Learned estimates of DFT results for possibly hypothetical materials (not simulated directly).

At the ML-DFT (PBEsol) level, La₃SeS₂ in I4mm, no. 107 shows a ρ(300 K) of 20.2 uOhm cm. At the ML-r2SCAN meta-GGA level, ZnFe₉Sb₆Os₃ in P4₂/mnm, no. 136 shows a ρ(300 K) of 113 uOhm cm.